Crystal; Symmetry; Case; Method; Remark; Result
Zr; P63/mmc; dilute Hf solute; ML-DFT-r2SCAN; -; E_sol relative to the pure solute element 0.1 eV
cubic ZnGa2O4(100) on cubic TiCoSb(100); -; -; ML-r²SCAN+rVV10; this method failed a lab check; ideal work of separation 2.8 J/m^2
K10Te6O9; Cmc21; -; ML-DFT-HSE06; -; electronic contribution to the dielectric constant 3.5
BaLa2AlTl2SnSe9; P-1, triclinic; -; ML-r²SCAN+rVV10; -; bulk elastic modulus 30 GPa
Re; P63/mmc; dilute Y solute; ML-DFT-r2SCAN; -; E_sol relative to the pure solute element 2.7 eV
cubic CaS(100) with a rhombohedral RbErS2(10-11) overlayer; -; -; ML-r²SCAN+rVV10 with HSE06 band edges; 4f levels left out; VBO (RbErS2 − CaS) -0.4 eV
junction between Cd0.625Zn0.375Se and Al0.625In0.375As on InP(001); -; -; ML-HSE06 + SOC; this method failed a lab check; VBO (Zn0.375Cd0.625Se − In0.375Al0.625As) -0.6 eV
C6H6HgInF4N4; Pc; -; ML-r²SCAN+rVV10; -; conduction-band effective mass 4 m_e
Y2GaBi4; I4/mmm, tetragonal; -; ML-r²SCAN+rVV10; -; estimated band gap 0.0 eV
HfSnSe3; Pnma, orthorhombic; hydrogen at an interstitial site; an ML model of the study of a defect (r²SCAN+rVV10, against HSE06's band edges); further charges may be stable; defect formation energy E_f (E_F at midgap, most favorable chemical potentials) 1.5 eV
BL Ag2TeO3; -; -; ML-r²SCAN+rVV10; this method failed a lab check; W_sep 0.51 J/m^2
TiS2/monolayer GeSe junction; -; -; ML-r²SCAN+rVV10 with HSE06 band edges; this method failed a lab check; n-type barrier height 1.8 eV